ML-r2SCAN gives AgAuTe4 [P2/c] a solar absorptance αs (opaque) of 46.5 %. ML-r²SCAN+rVV10 gives IrB6O12 [R-3] a valence band DOS mass of 9.9 m_e. ML-r2SCAN gives BaBiSe [No. 198] a constant-volume specific heat capacity at 298 K of 0.175 J/g·K. ML-r2SCAN gives Ni6ZnGe [P-6m2] a lateral contraction ratio ν of 0.330.